These notes report only estimates from a machine-learned model of what the named methods would give, not calculations or measurements. Some random noise has been added.

The pair stabilization energy (energy saved by combining two neutral defects into a neutral complex) that estimated HSE06 assigns to La at a site normally held by Si in the first coordination shell of the N_i defect in SiGe (F-43m) is 1.9 eV.
For the defect in germanium made by adding an interstitial vanadium atom to a complex of one vacancy and four S on adjoining lattice sites, the attachment energy (one extra neutral interstitial joining a neutral cluster, positive if bound) at the estimated HSE06 level of theory is 2.0 eV.
Entry for the vacancy-dopant cluster ZnGa3V in Ge (Fd-3m) (remark: all defects neutral): estimated HSE06 overall binding energy = about 2.9 eV.
The estimated HSE06 functional places the binding energy (drop in energy from two distant neutral defects to one neutral pair) for the nearest-neighbour configuration of F substituting for Si and one O atom in an interstitial position in SiGe (F-43m) at 1.8 eV.
Going by estimated HSE06, the vacancy-dopant cluster binding energy (amount by which the neutral cluster lies below all its isolated neutral parts) for a dopant-vacancy complex of composition SBe2V in Si (Fd-3m) should be about 5.9 eV.
We report the estimated HSE06 neutral-interstitial binding energy for Si (Fd-3m) containing a single C interstitial attached to a single InV defect as about 5.1 eV.
